| Formula | Space group | System | Theory | Remark | Result |
|---|---|---|---|---|---|
| Ba2Ga2O5 | Immm | - | ML-HSE | - | estimated band gap Eg 2.72 eV |
| Tc4CN | C2/m | (20-1) surface plane | ML-r²SCAN | - | work function 4.92 eV |
| Mg3Ti4CdSe12 | R-3 | - | ML-r2SCANh | - | clamped-ion dielectric permittivity ε(∞) 11.0 |
| Ag(001) on ZnAl2O4(001) (spinel structure) | - | - | ML-r2SCAN+rVV10 | this method failed a lab check | work of separation W_sep 0.75 J/m² |
| bilayer LaHBr2 | - | - | ML-r2SCAN+rVV10 | this method failed a lab check | ideal work of separation 0.212 J/m² |
| amorphous Zr0.44La0.22Si0.2Hf0.14O0.756N0.756 | - | - | ML-r2SCAN with HSE06's shift | a learned potential made the glass; this method failed a lab check | estimated Tauc band gap 3.31 eV |
| Bi2Se2ICl | P6_3/mmc | - | ML-r2SCAN+rVV10 | - | compression modulus 23.1 GPa |
| Y6CoAs2 | P-62m | - | ML-r²SCAN | - | compression modulus 67 GPa |